Estimates for ideal, clean interfaces

## film of trigonal TiTe₂(0001) on tetragonal In(001)
ML-r2SCAN+rVV10 results
work of separation: 0.5 J/m²